Output of a DFT surrogate

ML-r²SCAN run on Mg2InTe3Br (P4/nmm) finished: highest zone-centre LO frequency = 292 1/cm
ML-r2SCAN+U run on MnAl2SiO6 (P42/mmc, #131) finished: highest zone-centre LO frequency = 1072 1/cm
ML-r2SCAN+rVV10 run on Zn6InGa3S12 (R3, #146) finished: highest zone-centre LO frequency = 394 1/cm
ML-r2SCAN+rVV10 run on KGa2Br7 (Pna21, #33) finished: highest zone-centre LO frequency = 301 1/cm
ML-r2SCAN+rVV10 run on SrBa3Te4 (Cmmm) finished: highest zone-centre LO frequency = 148 1/cm
ML-r2SCAN+rVV10 run on La2LiGaSe5 (Cmc21, #36) finished: highest zone-centre LO frequency = 349 1/cm
ML-r²SCAN run on MgSc2ZnIn2O8 (Imma, #74) finished: highest zone-centre LO frequency = 684 1/cm
ML-r2SCAN+rVV10 run on YInS3 (R-3, #148) finished: highest zone-centre LO frequency = 349 1/cm